Values estimated by a neural network

Bi2S6O21 (P-1) by ML-r2SCAN meta-GGA (remark: without LO-TO splitting) → maximum zone-center phonon frequency (no LO-TO splitting) 1403 cm^-1
TaKSe2 (P6_3/mmc) by ML-r2SCAN+rVV10 → shear modulus G 44.7 GPa
Al0.9375Ga0.0625As0.8125P0.1875/Cd0.25Mg0.75S0.4375Se0.5625 on GaAs(001) by ML-HSE06 + SOC (remark: this method failed a lab check) → CBM of Cd0.25Mg0.75S0.4375Se0.5625 relative to Al0.9375Ga0.0625As0.8125P0.1875 -0.14 eV
TiU2C2 (P2/c), (11-1) surface plane by ML-DFT (PBEsol) → electron work function 2.99 eV
PrMg2Ni9 (R-3m) by ML-r2SCAN meta-GGA → shear modulus G 68 GPa
CaIr5P2 (Immm) by ML-r2SCAN meta-GGA → unscreened plasma frequency 3.85 eV
Ba3Nb2O2(VO4)4 (P-1), interstitial H by ML-r2SCAN with HSE06 band edges (remark: further charges may be stable) → (0/1-) defect level above the top of the valence band 4.17 eV
film of HfNi2Ga on CdS(0001) by ML-r2SCAN with HSE06 band edges (remark: this method failed a lab check) → Schottky barrier Φn -0.30 eV
silicon germanium titanium boron oxide glass (Ge/(Si+Ge+Ti+B) = 0.21, Ti/(Si+Ge+Ti+B) = 0.11, B/(Si+Ge+Ti+B) = 0.08) by ML-r2SCAN with HSE06's shift (remark: a learned potential made the glass; this method failed a lab check) → predicted Tauc gap energy ET 5.18 eV
MnCaNaH6 (F-43m) by ML-r2SCAN+rVV10 → effective mass of holes 15.0 m_0
P4/nmm BiOCl(001) on R-3m RbYS2(11-20) by ML-r2SCAN+rVV10 (remark: this method failed a lab check) → work of separation (WoS) 0.31 J m⁻²
amorphous Hf57Mg24Si19 oxynitride with 13% N by ML-r2SCAN+rVV10 (remark: a learned potential made the glass) → formation energy per atom -3.15 eV/atom
TaSn3Gd3PbO14 (C2/c) by ML-r2SCAN meta-GGA → mean κ_lat at 300 K with no phonon–isotope scattering (r2SCAN phonon BTE) 1.68 W m-1 K-1
HfZnN2 (I4_1/amd) by ML-r2SCAN meta-GGA → incompressibility 211 GPa
amorphous B51Ni27C22 at 2.272 g/cm³ by ML-r2SCAN+rVV10 (remark: a learned potential made the glass) → elastic modulus (E) 223 GPa
amorphous SiO2/HfO2 interface modified by an oxide layer of 50 at.% Ca and 50 at.% Ga on a cation basis by ML-r2SCAN meta-GGA (remark: a learned potential made the glass; this method failed a lab check; the HfO2 is largely crystalline) → Vth shift -0.456 V
Fe2Ge (Pnma), Fe and Ge on each other's sites, charge: 0 by ML-r2SCAN meta-GGA → energy cost of swapping two nearby atoms 1.16 eV
WNbSc (P2_12_12_1) by ML-r2SCAN meta-GGA → formation energy per atom 0.07 eV/atom
Sr4As2S (I-42d), neutral S vacancy, S-rich by ML-r2SCAN+rVV10 → formation energy E_f 5.27 eV
HfScSiON glass (27.2 at.% Hf, 5.9 at.% Sc, 3.7 at.% Si, 48.7 at.% O and 14.6 at.% N) by ML-r2SCAN+rVV10 (remark: a learned potential made the glass) → elastic modulus (E) 150 GPa
Al-Ga-O glass (cation ratio Al:Ga = 53:47) by ML-HSE06 hybrid DFT (remark: a learned potential made the glass) → predicted bandgap with tail states 4.60 eV
Sc2CaSe2S2 (Pnma) by ML-r2SCAN meta-GGA → ε∞ (r2SCAN) 7.12
MoLuTaO4 (Imma) by ML-r2SCAN+U → incompressibility 181 GPa
WSe2 monolayer supported on Re(10-10) by ML-r2SCAN+rVV10 → unrelaxed work of adhesion 1.28 J m⁻²